Crystal; Space group; Method; Modulus of rigidity [GPa]
Ta2Sc5B13; Cmcm; ML-r2SCAN; 215
double perovskite CdBa2TeO6; -; ML-r2SCAN; 62